These calculated values have been blurred a little, so none is exact

| Formula | System | Theory | Remark | Result |
|---|---|---|---|---|
| monoclinic HfO2 | La on Hf's site next to Sn on Hf's site | approximate HSE06 | the host may rearrange around La_Hf–Sn_Hf(+1) | +2/+1 thermodynamic level below the CBM 5.61 eV |
| theta-Al2O3 | one Si atom in place of a host Al atom and Si substituting for Al side by side | approximate HSE06 | - | energy gain upon Si_Al(-1) + Si_Al(-1) → Si_Al–Si_Al(-2) 0.89 eV |